At the ML-DFT (r2SCAN) level, a (40-1) slab of Te8 Ti5 [C2/m] shows a nitrogen adsorption energy calculated with the r²SCAN functional of -0.04 eV.
According to ML-DD-RSH-CAM, Ge incorporated on the As sublattice (GeAs) in As2 S2 Se1 [P21/c] (remark: further charges may be stable) has an acceptor level (0/-) above E_v of 0.87 eV.
At the ML-r2SCAN+rVV10 level, amorphous Ge0.513Si0.359N0.128:H (61 at.% H, 2.142 g/cm3) (remark: a learned potential made the glass) shows a Young's modulus of 73 GPa.
According to ML-DFT (r2SCAN), the interface between Pt3Pd and a-ZrO2 (remark: a learned potential made the glass; this method failed a lab check) has an EWF of 5.08 eV.
At the ML-DFT (r2SCAN) level, amorphous zirconium gallium oxide (Zr0.78Ga0.22O1.89) (remark: a learned potential made the glass) shows a static relative permittivity of 21.2.
According to ML-r2SCAN+rVV10, quasi-harmonic to first order, Al1 Mg1 Sc1 Se4 [P2] has an average linear CTE at 300 K (r2SCAN) of 8.1 ppm/K.
At the ML-r2SCAN+rVV10 with HSE06 band edges level, F on Se's site in Mg2TeSe [Cm] (remark: further charges may be stable) shows a donor level (+/0) above E_v of 2.28 eV.
According to ML-r2SCAN+rVV10 with HSE06 band edges, ZnSnF6(01-12) on top of GaSb(110) has a valence band offset E_v(ZnSnF6) − E_v(GaSb) of -5.95 eV.
According to ML-r2SCAN with HSE06 band edges, Mn on Rh's site in RhSbO3 [Pnma] (remark: further charges may be stable) has an acceptor level (0/-) above E_v of 1.18 eV.
According to ML-hybrid DFT (HSE06), C9H14F6N3P [P-1] has a predicted E_g of 4.73 eV.
At the ML-DFT (r2SCAN) level, the interface between crystalline Al3Ta and a-Al2O3 (remark: a learned potential made the glass; this method failed a lab check) shows an EWF of 3.74 eV.
According to ML-r2SCAN+rVV10, Na2Sb3S6 [C2/m] has a predicted E_g of 0.00 eV.
At the ML-r2SCAN+U level, Bi1 Mo1 O6 Sn1 [P42nm] shows an average electron effective mass of 2.44 m0.
According to ML-r2SCAN with HSE06 band edges, the Bi vacancy (VBi) in Bi1 Cu2 O2 Se2 Y1 [P4mm] (remark: further charges may be stable) has an acceptor level (0/-) above E_v of 0.00 eV.
At the ML-DFT (r2SCAN) level, Sc3Al2In4Ga3S18 [Cmm2] shows a shear modulus G of 24.1 GPa.
At the ML-DFT (r2SCAN) level, Al6 Ge4 Ta5 Y15 [I4/mcm] shows an incompressibility of 78 GPa.
At the ML-DFT (r2SCAN) level, Ag2 Al4 O7 [C2/c] shows an average LTC at 300 K excluding isotope scattering, from r2SCAN Boltzmann transport calculations of 9.2 W m-1 K-1.
At the ML-r2SCAN+rVV10 level, Hf3Mg2Tl6Zn8Te19 [P21] (remark: without LO-TO splitting) shows a highest phonon wavenumber at q = 0 (without LO–TO splitting) of 256 1/cm.
At the ML-r2SCAN+rVV10 level, As1 Bi1 Li6 Se6 [Pc] shows a predicted E_g of 1.58 eV.
According to ML-DFT (r2SCAN), Zn5Ir2IPb [I4/mcm] has a predicted E_g of 0.00 eV.
At the ML-hybrid DFT (HSE06) level, amorphous silicon lanthanum oxide (Si0.84La0.16O1.92) (remark: a learned potential made the glass) shows a predicted electronic band gap taking tail states into account of 5.88 eV.
According to ML-r2SCAN+rVV10 with HSE06 band edges, monolayer GaS on Sn(101) (remark: this method failed a lab check) has an E_c − E_F at the interface of 0.62 eV.
At the ML-r2SCAN with HSE06 band edges level, a film of LaGa2 on ZnSe(001) (remark: this method failed a lab check) shows an E_c − E_F at the interface of 0.57 eV.
At the ML model of the study of a defect (r2SCAN+rVV10, against HSE06's band edges) level, Si incorporated on the Al sublattice (SiAl) in Al1 Cu2 In1 Te4 [I-4] (remark: further charges may be stable) shows an energy of formation of the defect with the Fermi energy at the gap centre, in the growth limit that favours it of 0.79 eV.